Neural-network predictions for possibly hypothetical materials:

ML-r2SCAN meta-GGA run on Hf2TiN in Cmmm, neutral N vacancy defect, under nitrogen-rich conditions finished: E_f = 4.49 eV
ML-r2SCAN meta-GGA run on (110) double perovskite Ba2YMoO6 surface finished: electron work function = 3.14 eV
ML-r2SCAN+rVV10 run on 1L GaS in contact with ZrSiTe finished: work of adhesion W_adh for rigid separation = 0.24 J/m2
ML-HSE06 hybrid DFT run on MgCoO2 in P21/m finished: high-frequency dielectric constant ε∞ = 3.87